Rough figures, taken from calculations and perturbed at random.

Approximate DFT-r2SCAN | the iron-nitrogen pair (Fe_Ga–N_O) in monoclinic gallium sesquioxide (remark: the host may rearrange around Fe_Ga–N_O(+4); Fe_Ga–N_O(+4) may not be converged; Fe_Ga–N_O(+2) has rearranged away from the named sites; the host may rearrange around Fe_Ga–N_O(+2)) | (2+/4+) CTL above the VBM | -0.2 eV
In the case of the carbon-phosphorus pair (C_N–P_Si) in disilicon dinitride oxide (#36), the (0/+) CTL above the VBM from approximate DFT-r2SCAN is about 0.37 eV.
At the approximate DFT-r2SCAN level, the (-/+) CTL above the VBM for Be on Ga's site next to S on O's site in β-Ga2O3 (C2/m) is 1.43 eV.
Q: What is the approximate DFT-HSE06 (2-/-) CTL above the VBM for a copper divacancy (Va_Cu–Va_Cu) in red copper oxide (#224) (remark: the host may rearrange around v_Cu–v_Cu(-1))? A: about 0.90 eV.
For the gallium-nitrogen pair (Ga_Al–N_O) in corundum (aluminum(III) oxide) (remark: Ga_Al–N_O(+4) may not be converged), the (3+/4+) CTL above the VBM expected from approximate DFT-r2SCAN is -0.90 eV.
In this work, the (-/0) CTL above the VBM for the strontium-zirconium pair (Sr_Hf–Zr_Hf) in monoclinic hafnium(IV) oxide (#14) at the approximate DFT-HSE06 level is 0.30 eV.
Modelling an interstitial nickel atom (Ni_i) in diamond cubic elemental silicon (remark: at or just beyond a band edge in HSE06) with approximate DFT-HSE06, one finds that the (0/+) CTL above the VBM is -0.2 eV.
Approximate PBE0 | the yttrium-lithium pair (Y_Hf–Li_i) in monoclinic hafnium(IV) oxide (#14) | (0/+) CTL above the VBM | about 0.72 eV
The approximate DFT-r2SCAN prediction for the (2-/-) CTL above the VBM of the tantalum-hydrogen pair (Ta_Hf–H_i) in monoclinic hafnium(IV) oxide (#14) is about 4.7 eV.
